The numbers that follow are not calculations or measurements: all are machine-learned estimates of what the specified method would give. Some random noise has been added.

Using ML-predicted r2SCAN, we find that the dopant segregation energy (positive if the dopant prefers the semiconductor interior to every interface site) for interstitial B at the junction of ErBi (relaxed from COD 1539423) and Si(111) (remark: an idealized interface) is about -2.8 eV.
The ML-predicted HSE06 prediction for the binding energy (separated minus paired, all defects neutral) of SiGe, ordered as zinc blende (the real alloy is random) containing Mn occupying one Ge site and the Ge monovacancy as nearest neighbours is 0.6 eV.
System: Co occupying one Si site with the Ca_Si substitutional defect as its nearest neighbour in SiGe (F-43m) (remark: all defects neutral); functional: ML-predicted HSE06; defect-pair binding energy: about 1.2 eV.
Modelling a single P atom replacing Ge paired with an interstitial Cl atom at nearest-neighbour distance in germanium with ML-predicted HSE06, one finds that the binding energy (drop in energy from two distant neutral defects to one neutral pair) is 0.5 eV.
System: germanium containing W at an interstitial site and substitutional Fe on the Ge site as nearest neighbours; functional: ML-predicted HSE06; pair binding energy (neutral charge states, negative if unbound): 2.8 eV.
If you need the interstitial detachment energy (cost of moving the added interstitial far from the cluster, all species neutral) for the defect in Si made by adding the Cl_i defect to the vacancy-centred Se4V cluster, ML-predicted HSE06 gives 1.24 eV.
The short answer is that the ML-predicted r2SCAN bulk-to-interface segregation energy for an interstitial Ru atom at an interface site in the IrSi/SiGe(001) stack (remark: an idealized interface) is -1.58 eV.
In ML-predicted r2SCAN, the segregation energy (energy change on moving the dopant from inside the semiconductor to its most stable interface site) associated with the Co_i defect at an interface site in the Cr3Si (A15)/Si(001) stack (remark: an idealized interface) is -2.8 eV.
